Approximate values: calculated results with some random noise added.

This section concerns In0.5Ga0.5As/In0.8125Al0.1875P on GaAs0.6875Sb0.3125(001), whose conduction band discontinuity ΔE_c (positive if higher in In0.8125Al0.1875P) in approximate HSE06 + spin-orbit coupling is 0.6 eV.
Entry for diffusion of interstitial chromium in rhombohedral YOF (No. 166, rhombohedral, 3+ charge state, unpaired electrons: 3) (remark: r2SCAN's barrier changed by +0.56 eV from the smaller supercell to the larger, so it may not be converged in the cell's size; In r2SCAN the search met a form with two or more host atoms on other elements' sites, 2.6 eV under the path's top): approximate r2SCAN meta-GGA E_mig within the (0 0 1) plane = 3.70 eV.
The approximate HSE06 hybrid DFT functional places the binding energy of the complex (n-type limit, E_F = E_c, positive means attraction) for the arsenic–iron complex (AsN–FeGa) in wurtzite GaN (No. 186) at 0.0 eV.
System: a Ti (10-10) (P6_3/mmc) contact to RuGa2 (010) (Fddd) (remark: this method failed a lab check: a barrier's change between two metals on one substrate); functional: approximate r²SCAN+rVV10 with HSE06 band edges; hole injection barrier: about 0.20 eV.
In the approximate r2SCAN meta-GGA description of Al3Ga/amorphous HfSiO4 (remark: a learned potential made the glass), the work of separation W_sep without relaxation is 1.5 J/m^2.
The approximate r²SCAN (Ansatz, on a learned potential's structure, mesh ang: 32) segregation energy per point defect for the S-segregated Σ5(210) boundary in Cu (interstitial position 1) is about -0.79 eV.
The predicted electron injection barrier for Mg5Ga2 on a Si (110) substrate (remark: this method failed its lab check), using approximate r²SCAN with HSE06 band edges, is 0.9 eV.
Entry for the fluorine–magnesium complex (FO–MgGa) in β-Ga2O3: approximate PBE0 charge-state transition level (+/0) referenced to the VBM = about 1.0 eV.
